Surrogate-model predictions

ML-predicted HSE06 run on monoclinic HfO2 (P21/c), Nb on Hf's site next to Zr on Hf's site (remark: shallow levels aren't counted) finished: E(0/1+) - E_VBM = 3.75 eV
estimated HSE06 run on cuprite Cu2O (Pn-3m, #224), Ge(i) migration, net charge 0 finished: migration barrier = 0.59 eV
surrogate HSE06 run on rutile TiO2 (P4_2/mnm, #136), phosphorus dopant on a titanium site paired with a niobium dopant on a titanium site (remark: shallow levels aren't counted) finished: E(1-/0) - E_VBM = 3.22 eV
surrogate HSE06 run on rutile SnO2, hafnium dopant on a tin site paired with a calcium dopant on a tin site finished: binding energy (positive if bound) for neutral defects = 0.53 eV
ML-predicted HSE06 run on rutile GeO2, indium dopant on a germanium site paired with a beryllium dopant on a germanium site (remark: shallow levels aren't counted) finished: E_CBM - E(2-/1-) = 2.28 eV
surrogate HSE06 run on C-type Y2O3, selenium dopant on an oxygen site paired with a germanium dopant on an yttrium site (remark: shallow levels aren't counted) finished: E(1-/1+) - E_VBM = 3.76 eV
ML-predicted HSE06 run on MgO, sulfur dopant on an oxygen site paired with a gallium dopant on a magnesium site finished: binding energy (positive if bound) for neutral defects = 0.62 eV
ML-predicted HSE06 run on ZnO, sodium dopant on a zinc site paired with an arsenic dopant on an oxygen site (remark: shallow levels aren't counted) finished: E_CBM - E(3+/4+) = 1.76 eV
ML-r2SCAN run on Al2O3 (C2/m), As migration by the vacancy mechanism, θ-phase, on O's site, paired with a vacancy of O, charge -1 finished: migration barrier = 4.12 eV
estimated HSE06 run on alpha-quartz SiO2 (P3221), I on O's site next to interstitial Li finished: binding energy (positive if bound) for (I(O)-Li(i))^• formed from I(O)^× + Li(i)^• = 0.42 eV
ML-HSE06 run on monoclinic Ga2O3, molybdenum dopant on a gallium site paired with a lithium dopant on a gallium site finished: binding energy (positive if bound) for (Li(Ga)-Mo(Ga))^•• formed from Li(Ga)′ + Mo(Ga)^••• = 1.66 eV
ML-r2SCAN run on fluorite-type NiSi2 (Fm-3m, #225), V(Si)-mediated La(Si) diffusion finished: migration barrier = 2.22 eV